None of the values below was calculated or measured; each is a machine-learned estimate of what the named method would yield. Some random noise has been added.

The segregation energy (final minus initial energy as the dopant leaves the semiconductor interior for the best interface site) for the boron-on-Si substitution at the plane of contact between Mg and Si(111) (remark: an idealized interface), according to ML-estimated r²SCAN, is -0.7 eV.
Q: What is the ML-estimated r²SCAN interfacial segregation energy (energy at the preferred interface site, taking the semiconductor interior as zero) for an extra copper atom between lattice sites at an interface site in the LaSi2/Ge(100) stack (remark: an idealized interface)? A: -2.13 eV.
As for the Tl(0001)/Ti2N(110) interface with an amount of titanium equivalent to 1.20 ML (remark: not checked against measurements), the film-substrate work of separation (including relaxation, with the impurity remaining on the surface where it is more stable) with ML-estimated r²SCAN comes out at 2.2 J m-2.
ML-estimated r²SCAN | the Er/Si(111) interface with a single cobalt interstitial (remark: an idealized interface) | segregation energy (final minus initial energy as the dopant leaves the semiconductor interior for the best interface site) | -1.81 eV
The ML-estimated r²SCAN functional places the energy of segregation (dopant at the optimal interface site minus dopant in the semiconductor) for interstitial hafnium at the buried interface of Ir-covered Si(100) (remark: an idealized interface) at about -3.76 eV.
Using ML-estimated r²SCAN, we find that the segregation energy per dopant atom for substitutional antimony in the interfacial region of Ga/Ge(100) (remark: an idealized interface) is about -0.7 eV.
The binding energy (positive if they attract) (between neutral defects) for interstitial Li next to interstitial Nb in diamond-cubic Ge (Fd-3m), according to ML-estimated HSE, is 0.9 eV.
